Machine-learning estimates, not calculations

Zr2Si(211) (I4/mcm) covered by Hf(0001) (P6_3/mmc) was studied in ML-r2SCAN+rVV10, where its work of separation equals 3.67 J/m².

P-3m1 CaMg2Bi2(0001) on P63/mmc WS2(0001) was studied in ML-r2SCAN+rVV10, where its work of separation equals 0.44 J/m².

PaAs(100) (Fm-3m) covered by Co2FeSi(110) (Fm-3m) was studied in ML-r2SCAN+rVV10, where its work of separation equals 2.91 J/m².

SnO2(110) (P4_2/mnm) covered by Bi(01-12) (R-3m) was studied in ML-r2SCAN+rVV10 (remark: this method failed a lab check: work of separation), where its work of separation equals 1.1 J/m².

YSe(100) (Fm-3m) covered by Hf5Si3(0001) (P6_3/mcm) was studied in ML-r2SCAN+rVV10, where its work of separation equals 1.88 J/m².

Within ML-r2SCAN+rVV10, P63/mmc Tb(10-11) on P4/mmm TiAlN2(001) [rock salt (100)] is found to have a work of separation of 2.4 J/m².

Within ML-r2SCAN+rVV10, CuZn(110)/ζ-Fe2N-structured W2C(111) (remark: this method has passed no lab check, and failed one on pairs that react) is found to have a work of separation of 3 J/m².

I4/mmm Pa(110) on Pm-3m YbIn(111) was studied in ML-r2SCAN+rVV10, where its work of separation equals 2.45 J/m².